Machine-learning estimates (not simulated directly):

ML-DFT-HSE06 gives a Mg-for-Cu substitution (Mg(Cu)) in La3Cu3Bi4 in I-43d (remark: further charges may be stable) a charge-state transition level (0/+1) referenced to the VBM of 0.52 eV.
ML-DFT-HSE06 predicts that KAc4F13 in I-4 has a low-frequency dielectric constant of 10.6.
ML-DFT-r2SCAN predicts that Mg2Pd9Te in P4/mmm has a predicted band gap Eg of 0.00 eV.
ML-DFT-r2SCAN predicts that amorphous Si84Al16 oxynitride with 22% N (remark: a learned potential made the glass) has a predicted Eg including tail states of 4.04 eV.